Estimates, from a fitted model

The ML-estimated lattice thermal conductivity κ_L of SnIn3GaTe7 is usually quoted as 1.05 W/(m K).
The ML-estimated lattice thermal conductivity κ_L of indium(I) fluoride (InF) is usually quoted as 1.18 W/(m K).